Formula, Symmetry, Theory, Energy of formation [eV per atom]
tetragonal Sc2TiTeO6, "P4/mmm, No. 123", ML-r2SCANh, -2.79
Li4Sr3Si2N6, Cm, ML-r2SCAN meta-GGA, -1.03
tetragonal Dy2Y3Fe3Si11N6, "P4/mmm, No. 123", ML-r2SCAN meta-GGA, -0.98
orthorhombic La14Ni7Te10, "Pmma, No. 51", ML-r2SCAN meta-GGA, -1.27
LaNiIrSnP, P4/nmm, ML-r2SCAN meta-GGA, -0.89
monoclinic VB2O4, "C2/c, No. 15", ML-HSE06 hybrid DFT, -2.49
triclinic YVRe2Ag4O13, "P-1, No. 2", ML-r2SCAN0, -1.75
cubic Au12TlEu6, "Fm-3m, No. 225", ML-r2SCAN+rVV10, -0.70
CuScSnTe2S, Cmcm, ML-r2SCAN meta-GGA, -0.80
tetragonal CaMnZnP, "P4/nmm, No. 129", ML-r2SCAN+rVV10, -0.67
tetragonal Pt2Au4Al, "I4/mmm, No. 139", ML-r2SCAN meta-GGA, -0.29
orthorhombic Tm6CdIn2Se2S11, "Pnnm, No. 58", ML-r2SCAN meta-GGA, -1.87